A fitted model's guesses for materials that may not exist (not simulated directly).

| formula | space group | case | theory | surface energy [J/m2] |
|---|---|---|---|---|
| triclinic HfV2Co (111) surface | P1 | - | ML-r²SCAN | 2.45 |
| orthorhombic PbSnW2O8 (100) surface | Imm2 | - | ML-r²SCAN | 0.48 |
| TaPd6In | P4/mmm | (101) surface | ML-r²SCAN | 1.85 |
| triclinic Mg10Si2SnSe5 (010) surface | P1 | - | ML-r2SCAN+rVV10 | 0.63 |